ML-r2SCAN predicts that Ho4Nb3Ge9Rh2 (#156) has a colour CIELAB (L*) of 76.0.
ML-r2SCAN shifted to the HSE06 gap gives RbSi (P-43n) a refractive index at long wavelengths of 2.51.
ML-r2SCAN+rVV10 predicts that BiGaAlSe4 (#126) (at 300 K) has a tunnelling percent of conductivity of 3.3.
ML-r2SCAN gives Co2VTe2 (Pnma) an interband ε2 (1 eV) of 18.1.
ML-HSE06 predicts that PbZrS3 (#166) has an estimated least direct gap of 1.88 eV.
ML-r2SCAN gives KMg(NO2)3 (R3) a size of hydrostatic d of 0.61 pC/N.
ML-r2SCAN shifted to the HSE06 gap predicts that Ba2YF7 (#15) has a birefringence at long wavelengths of 0.0105.
ML-r2SCAN predicts that IrAu2Sn4 (#12) has a plasmonic quality −ε1/ε2 at 633 nm of 0.22.
ML-r2SCAN+rVV10 predicts that (O2)PdF5 (#1) has an absorption of a small sphere in water (400 to 700 nm) of 12.5 μm²/μm³.
ML-r2SCAN gives TaW4Ge2Si8 (R-3m) a cohesive energy of 5.84 eV/atom.
ML-r2SCAN with HSE06 band edges gives a film of YZn on Si(001), with Mg segregation (remark: this method failed a lab check) a hole barrier of 0.94 eV.
ML-r2SCAN predicts that CoRhPt2Ga4 (#166) has a cohesive energy of 4.65 eV/atom.